Estimates, from a fitted model

For each compound: ML-estimated band gap [eV]; ML-estimated formation enthalpy [eV/atom]; ML-estimated Young's modulus [GPa]; ML-estimated thermal conductivity λ [W/(m K)]; ML-estimated mean atomic volume [Å^3]
Ba3Dy2(PSe4)4 = 2.18, -1.16, 37.1, 0.73, 28
Y6BiO12 = 2.13, -3.35, 182, 3.0, 13.9
CsBiO2 = 2.90, -1.44, 30.7, 1.1, 24
Cu1.295K0.555Zn0.66Cd0.44SnS4.1 = 1.66, -0.71, 59, 1.2, 22
YbScO3 = 4.30, -3.84, 225, 4.3, 12.0
MnSn2Te5 = 0.34, -0.30, 40.8, 0.9, 31
Ga0.85Cr0.15VO4 = 2.64, -2.31, 117, 3.3, 12.8
Pt0.97Se0.01S1.99 = 0.88, -0.37, 90, 65, 18.3
Hf0.13Ti0.87Se2 = 0.08, -1.24, 57, 2.8, 22
rhombohedral Cd0.9TiCu0.1O3 (R-3, rhombohedral) = 2.96, -2.52, 179, 2.7, 11.6
TlHg3P2Cl3 = 2.08, -0.57, 31.7, 0.62, 25
RbTe6In5 = 0.99, -0.50, 31.3, 0.52, 34
cubic Pb3MgTa2O9 (Pm-3m, cubic) = 3.63, -2.37, 164, 1.7, 13.3
BiRhSe = 0.34, -0.48, 146, 3.8, 21
Ge0.9TePb0.1 = 0.57, -0.22, 49.6, 1.2, 28
K3I3N4Cl6 = 2.55, -0.74, 13.9, 0.62, 29
Na2Ga2Ge0.75Sn0.25S6 = 3.10, -0.98, 34.4, 1.3, 24
La0.2Y0.8H3 = 2.40, -0.62, 121, 4.1, 10.1
Na5LiSO2 = 3.08, -1.48, 64, 3.3, 15.9
PtIBr = 1.77, -0.23, 22.4, 1.9, 30
SnSeTe = 0.63, -0.30, 38.4, 1.6, 29
AgZn2BBr2O3 = 4.16, -1.59, 34.3, 1.4, 19.7
HgTeSe2 = 1.19, -0.12, 33.4, 0.70, 28
Pb0.4Ca0.3Sr0.27Ba0.03MoO4 = 3.50, -2.30, 80, 1.8, 14.3
Ti(WO4)2 = 3.44, -2.46, 90, 3.7, 16.6
Pr1.8Nd0.2NCl3 = 3.64, -2.43, 61, 1.1, 24
Hg1.7Cd0.3WO4 = 2.87, -1.49, 54, 1.1, 16.2
Sb1.84Cu0.16Te3 = 0.34, -0.12, 45.1, 1.0, 32
Na2DyCl5 = 6.23, -2.37, 27.6, 1.0, 26
Pb0.95Sr0.05Se = 0.30, -0.56, 67, 1.4, 29
tetragonal Al2BeSe4 (I-4, tetragonal) = 3.87, -1.04, 78, 5.7, 22
HfZnHgS4 = 1.95, -1.08, 65, 1.1, 22